AgDyTe2 (R-3m), (01-15) surface
functional: ML-DFT (r2SCAN)
remark: 4f levels left out
ionisation energy: 5.0 eV